Task: estimate the ML-r2SCAN meta-GGA result for La<sub>2</sub>Te<sub>2</sub>S in C2/c.
Answer: average electron effective mass 0.59 mₑ

Q: What does ML-r²SCAN+rVV10 give for Rb<sub>5</sub>Be<sub>20</sub>Sb<sub>6</sub>P<sub>9</sub> in Cmc2<sub>1</sub>?
A: The average electron effective mass is 0.52 mₑ.

Q: What does ML-r2SCAN meta-GGA give for H<sub>4</sub>Si<sub>3</sub>O<sub>4</sub> in P321?
A: The average electron effective mass is 1.33 mₑ.

Q: What does ML-r²SCAN+rVV10 give for GaAs<sub>2</sub>PbS<sub>6</sub> in Amm2?
A: The average electron effective mass is 1.19 mₑ.

Q: What does ML-r²SCAN+rVV10 give for Pb2Ta2O7 in Cmmm?
A: The average electron effective mass is 0.61 mₑ.

Task: estimate the ML-r²SCAN+U result for Lu2CuFeO5 in P4/mcc.
Answer: average electron effective mass 8.9 mₑ

Q: What does ML-r²SCAN+U give for PrCr(BO<sub>3</sub>)<sub>2</sub> in R-3?
A: The average electron effective mass is 2.33 mₑ.

Q: What does ML-HSE06 with spin-orbit coupling where it matters, over all directions give for Be2AlSbN4 in I-4?
A: The average electron effective mass is 0.38 mₑ.

Task: estimate the ML-r²SCAN+rVV10 result for C4H10SrN8O6 in P-1.
Answer: average electron effective mass 16.9 mₑ

Q: What does ML-r²SCAN+U+rVV10 give for MnH14C8S8O4 in P42/mnm?
A: The average electron effective mass is 7.1 mₑ.

Task: estimate the ML-r²SCAN+rVV10 result for Co<sub>2</sub>Al<sub>2</sub>S<sub>5</sub> in P-3m1.
Answer: average electron effective mass 3.8 mₑ

Q: What does ML-r²SCAN+rVV10 give for Li<sub>2</sub>Sb<sub>4</sub>S<sub>7</sub> in P-1?
A: The average electron effective mass is 0.61 mₑ.

Task: estimate the ML-r²SCAN+rVV10 result for MnGa<sub>2</sub>TeSe<sub>3</sub> in P1.
Answer: average electron effective mass 0.84 mₑ

Task: estimate the ML-r²SCAN+U result for BiFe3O6 in C2/c.
Answer: average electron effective mass 6.6 mₑ

Q: What does ML-r²SCAN+rVV10 give for C<sub>17</sub>H<sub>16</sub>N<sub>2</sub>S in P-1?
A: The average electron effective mass is 5.8 mₑ.

Task: estimate the ML-r2SCAN meta-GGA result for Mg<sub>3</sub>Si<sub>2</sub>Se<sub>6</sub> in P-31c.
Answer: average electron effective mass 0.44 mₑ